Neural-network predictions for materials that may not exist (not calculations).

stack of two V<sub>2</sub>CS<sub>2</sub> monolayers / ML-r2SCAN+rVV10 (remark: this method failed a lab check) / work of separation 0.401 J/m2